Estimates for ideal, clean interfaces

Formula  Theory  Remark  Work of separation [J/m²]
hexagonal AlB2(0001)/columbite-type CaNb2O6(010) interface  estimated r²SCAN+rVV10  this method failed a lab check: work of separation  1.3
rhombohedral LiRhO2(0001)/rhombohedral NaScO2(0001) interface  estimated r²SCAN+rVV10  -  2.5
anti-ThCr2Si2-type Gd2BiO2(101)/cubic ScPt3(110) interface  estimated r²SCAN+rVV10  -  2.3
Ca(111) on WSi-terminated W5Si3-structured W5Si3(110)  estimated r²SCAN+rVV10  this method has passed no lab check, and failed one on pairs that react  2.5
delafossite PtCoO2(0001)/rhombohedral Y6WO12(10-11) interface  estimated r²SCAN+rVV10  this method failed a lab check: work of separation  2.4
orthorhombic CaAg(111)/monoclinic MoO2(10-1) interface  estimated r²SCAN+rVV10  -  1.9
cubic Rb2Se(111)/tetragonal AgAlS2(103) interface  estimated r²SCAN+rVV10  -  0.4
Pnnm NiSb2(010) on Fm-3m Ag(100)  estimated r²SCAN+rVV10  -  1.4
orthorhombic Sr3As4(110)/defect chalcopyrite ZnAl2Te4(100) interface  estimated r²SCAN+rVV10  -  0.8
P-6m2 NbN(10-12) on Fd-3m C(100)  estimated r²SCAN+rVV10  this method failed a lab check: work of separation  5.9
rhombohedral Ti5Al2C3(0001)/rhombohedral NaYS2(10-14) interface  estimated r²SCAN+rVV10  this method failed a lab check: work of separation  1.6
Im-3m Li(100) on C2/m Nb2Se(001)  estimated r²SCAN+rVV10  -  1.2